Throughout this document, values are a machine-learned model's estimates of what the named functional would produce, not calculations or measurements. Some random noise has been added.

Using surrogate r2SCAN, we find that the interface segregation energy (lowest-energy interface site minus semiconductor bulk site) for Se at a site normally held by Si located at the Si(111)/LaB6 (relaxed from COD 2104747) boundary (remark: an idealized interface) is -2.13 eV.
Checked the surrogate r2SCAN minimum segregation energy (interface minus semiconductor interior, at the most favourable site) for Ga on the Ge sublattice where NiGe meets Ge(001) (remark: an idealized interface) and got -0.5 eV.
In this work, the interface segregation energy (referenced to the dopant inside the semiconductor, negative if the best interface site attracts it) for the ZrGe/Ge(111) interface with the H_i defect (remark: an idealized interface) at the surrogate r2SCAN level is about -0.7 eV.
Method: surrogate r2SCAN; property: interface segregation energy (referenced to the dopant inside the semiconductor, negative if the best interface site attracts it); structure: Sb on a host lattice site at the plane of contact between Sc3Si5 (AlB2 type with ordered vacancies) and Si(001) (remark: an idealized interface); value: -1.14 eV.
For Zn on the Si sublattice at an interface site in the Zr5Ge3/Si(001) stack (remark: an idealized interface), we find the surrogate r2SCAN dopant segregation energy to be -2.01 eV.
Our surrogate r2SCAN estimate of the segregation energy (dopant energy at the best interface site minus that inside the semiconductor) for a substitutional Ga atom at the buried interface of Cu-covered Si(110) (remark: an idealized interface) is about -0.8 eV.
For the Ga-on-Ge substitution located at the Ge(111)/Y (hcp) boundary (remark: an idealized interface), the surrogate r2SCAN segregation energy (energy change on moving the dopant from inside the semiconductor to its most stable interface site) is -0.7 eV.
In the surrogate r2SCAN description of the Na_i defect at the junction of La5Si3 and Ge(111) (remark: an idealized interface), the interfacial segregation energy (energy at the preferred interface site, taking the semiconductor interior as zero) is -1.3 eV.
Density functional theory with surrogate r2SCAN puts the interface segregation energy for P substituting for Ge placed at the Li (bcc)-on-Ge(110) interface (remark: an idealized interface) at -1.6 eV.
Surrogate r2SCAN predicts the bulk-to-interface transfer energy (dopant energy at the best interface site minus that in the semiconductor) for a single F interstitial at the interface that Si(110) forms with HfGe (remark: an idealized interface) to be about -1.53 eV.
Density functional theory with surrogate r2SCAN puts the segregation energy for an interface between PtGe and Si(001) containing the Zn interstitial (remark: an idealized interface) at -2.3 eV.
